Estimates from a network trained on simulations.

compound	space group	functional	result
sodium tetrabromogallate (NaGaBr4)	P-42c	ML-r²SCAN	phonon free energy F_ph(1000 K) -524 meV/atom
P63/mmc Co(0001) on C2/m CuAl(001)	-	ML-r2SCAN+rVV10	minimum atom–atom distance between film and substrate 2.35 Å
BaSrGa4O8	Imm2	ML-r²SCAN	e⁻ polaron binding energy 110 meV
SrIr4Au4	I4/m	ML-r²SCAN	interband ε_2 at 2 eV 25.7
Zr5Si3Ir	P6_3/mcm	ML-r²SCAN	resistivity–mean free path product along the worst axis 28.0 ×10⁻¹⁶ Ω m²
Sr3CaP2O	R3m	ML-r2SCAN+rVV10	V/N 24.8 Å3/atom
Rb2Pt3S4	Fmmm	ML-r2SCAN+rVV10 shifted to the HSE06 gap	direct-transition absorption onset at α = 10 × 10⁴ cm⁻¹ 3.01 eV
V3Pd2	I4/mmm	ML-r²SCAN	maximum Drude plasma frequency 3.73 eV